ML estimates for known or invented materials:

Within an ML model of the study of adsorption in HSE06 (starting from r2SCAN's structures), the (101) surface of LaZr3Co20 (P-4m2) is found to have an adsorption energy of CO by HSE06 of -2.18 eV.